Estimates, from a fitted model

Table. ML-estimated bandgap [electron-volts].
Mo0.2W0.8S2 | 2.1
CsNdZn2HgSe5 | 2.0
Sn0.77Pd0.23I2 | 1.8
CsPbBr1.72Cl1.28 | 2.6
H2La2Ti3O10 | 3.5
Lu3ReO8 | 1.9
TlSn6Te10 | 0.36
CsBr0.08Cl0.92 | 7.8
Zn2AgGa3S4Te3 | 2.1
Tb3Ga0.01Al0.99S6 | 2.9
RhClO | 1.6
Sc6Cd3Hg4S16 | 1.9
SrZn2Sn3Sb6 | 0.19
Zn0.39S0.55In0.45P0.61 | 1.7
BaLi2PtSe4 | 1.2
AgO11PV2Zn3 | 2.5
K3CuSe2 | 2.3
Cs2Ge(PSe3)2 | 1.9
Cu1.47Ag0.33S | 1.8
Rb4Hf3Se14 | 1.9
K3Sr3InAs4 | 1.2
NbSCl3 | 1.9
Ca0.95Yb0.05Sr2Sb2 | 1.4
Pb0.7Sn0.3S | 0.77